Ag5F17In3La (Fm-3m) by ML-HSE06 with spin-orbit coupling where it matters, averaged at 300 K, over all directions -> average effective mass of holes with the HSE06 hybrid functional 20 m0
interface between TiNi2Ga and GaN(0001) by ML-r²SCAN -> interfacial energy per unit area (γ_int) 1.4 J m⁻²